| Compound | Symmetry | Case | Functional | Remark | (+/0) donor level above the valence band [eV] |
|---|---|---|---|---|---|
| pyrite-type SiN$_2$ | - | Sc substitutional on N | ML-r2SCAN with HSE06 band edges | further charges may be stable | 2.21 |
| paralaurionite (Pb(OH)Cl) | - | C substitutional on O | ML-r2SCAN+rVV10 with HSE06 band edges | further charges may be stable | 2.13 |
| ordered Ga$_{0.75}$In$_{0.25}$P | No. 121 | P self-interstitial | ML-r2SCAN with HSE06 band edges | further charges may be stable | 0.96 |
| NdYSc$_2$O$_6$ | No. 105 | O vacancy | ML-HSE06 hybrid DFT | further charges may be stable; 4f levels left out | 4.18 |
| ordered MgSe$_{0.75}$S$_{0.25}$ | No. 31 | F substitutional on Se | ML-r2SCAN+rVV10 with HSE06 band edges | further charges may be stable | 3.05 |
| CaFeC2 | Amm2 | interstitial Ca | ML-HSE06 hybrid DFT | further charges may be stable | 0.84 |
| Al2Cd3Ga4Se12 | Fd-3m | Se on Cd's site | ML-r2SCAN with HSE06 band edges | further charges may be stable | 0.54 |
| InP | No. 186 | Sn substitutional on In | ML-HSE06 hybrid DFT | further charges may be stable | 1.47 |
| AgAlS2 | I-42d | interstitial Ag | ML-r2SCAN with HSE06 band edges | further charges may be stable | 2.95 |
| Mg$_5$(BO$_3$)$_3$F | No. 62 | S substitutional on F | ML-HSE06 hybrid DFT | further charges may be stable | 2.42 |
| CuPN$_2$ | No. 122 | Sc substitutional on Cu | ML-r2SCAN with HSE06 band edges | further charges may be stable | 2.64 |
| MgAl$_2$SiN$_4$ | No. 121 | Gd substitutional on Mg | ML-r2SCAN with HSE06 band edges | further charges may be stable; 4f levels left out | 4.44 |